ML-estimated fundamental band gap of Cu1.72Li0.28GeS3 is 1.5 eV at RT.

La3InGe0.5Se0.28S6.72 is described by an ML-estimated energy gap of 2.45 eV.